Machine-learning estimates, not calculations

[estimated r2SCAN] tetragonal ZrO2, C substituting O and migrating via a O vacancy [0]: migration barrier = 1.47 eV
[ML-predicted HSE06] α-quartz SiO2 (space group P3221), 1NN complex of a single O interstitial with B substituting for Si: Fermi-level-dependent binding energy at the valence band's top = 1.84 eV
[ML-estimated HSE06] hexagonal GaN, vacancy left by a missing Ga atom next to an interstitial N atom (remark: shallow levels aren't counted): ε(-1/-2) − E_V = 2.63 eV
[surrogate HSE06] 4H-SiC (space group P63mc), Au_C substitutional defect immediately neighbouring Si occupying one C site (remark: shallow levels aren't counted): position of the +2/+1 level above the VBM = 0.5 eV
[estimated HSE06] diamond-cubic Ge (space group Fd-3m), interstitial H beside Ru substituting for Ge (remark: shallow levels aren't counted): E_C − ε(0/-1) = 0.1 eV
[ML-predicted HSE06] α-Al2O3, La_Al-Fe_i complex (remark: shallow levels aren't counted): transition level above valence band (-1/-2) = 8.01 eV
[surrogate HSE06] zinc-blende AlAs, Li_i defect immediately neighbouring Ta occupying one Al site (remark: shallow levels aren't counted): ε(+2/+1) measured down from the conduction band edge = 1.19 eV
[surrogate HSE06] Hf0.5Zr0.5O2 in hafnia's polar orthorhombic form, with Hf and Zr in alternate (001) planes, nearest-neighbor pair of a K_i interstitial and substitutional La on the Zr sublattice: stabilization energy of the pair in La_Zr(-1) + K_i(-1) → La_Zr–K_i(-2) = 0.27 eV
[surrogate r2SCAN] monoclinic HfO2, interstitial Ti [+1]: migration energy = 2.83 eV
[estimated HSE06] InGaZnO4 (space group P2/m), 1NN complex of a single Na atom replacing Ga with substitutional Sc on the Ga site, an ordered alloy (remark: shallow levels aren't counted): (0/-1) level measured from the valence band maximum = 0.8 eV
[ML-estimated HSE06] bixbyite In2O3, Mo on the In site next to Na on the In site (remark: shallow levels aren't counted): ε(+1/0) − E_V = 2.39 eV
[ML-r2SCAN] Si (space group Fd-3m), migration of interstitial W, diamond-cubic, charge -1: migration enthalpy = 1.73 eV
[ML-r2SCAN] Ga2O3 (space group C2/m), Ag in interstitial configuration with charge +2, β-phase: long-range migration barrier = 0.29 eV
[estimated HSE06] cubic Sc2O3 (space group Ia-3), Y_Sc-V_Sc pair (remark: shallow levels aren't counted): thermodynamic 0/-3 level above the valence band = 1.81 eV
[ML-predicted HSE06] h-BN (space group P63/mmc), Ag on B's site next to Re on B's site: complex binding energy with E_F at the valence band's top = 0.58 eV
[ML-predicted HSE06] rutile SnO2 (space group P42/mnm), Mg substituting for Sn next to a Na_Sn substitution: complex binding energy for total charge -4 = -0.82 eV
[surrogate HSE06] SiGe (space group F-43m), C(i) in charge state -1, ordered zinc-blende: rate-limiting migration barrier = 0.79 eV
[ML-HSE06] wurtzite AlN (space group P63mc), Te on N's site next to interstitial Co: pair binding energy at total charge -1 = 1.12 eV
[ML-HSE06] zinc-blende InP, Ca_In substitutional defect and Be substituting for In on neighbouring sites: pair binding energy at total charge -2 = -0.17 eV
[ML-estimated r2SCAN] MoS2 (space group P63/mmc), migration of interstitial W, bulk 2H, charge 0: migration barrier = 1.47 eV
[ML-predicted HSE06] beta-Si3N4, B_Si-Fe_Si pair: association energy for B_Si(0) + Fe_Si(+1) → B_Si–Fe_Si(+1) = 0.52 eV
[estimated HSE06] zinc-blende GaSb, Ga_Sb-Hf_Ga pair (remark: shallow levels aren't counted): ε(0/-1) − E_V = 0.04 eV
[estimated HSE06] rutile (TiO2), C on O's site next to Te on O's site: fixed-charge binding energy for C_O(+4) + Te_O(0) → C_O–Te_O(+4) = 0.62 eV
[estimated HSE06] rhombohedral LaAlO3, F in place of one O atom paired with a Mn interstitial (remark: shallow levels aren't counted): +5/+4 transition level relative to the CBM (downward) = 4.47 eV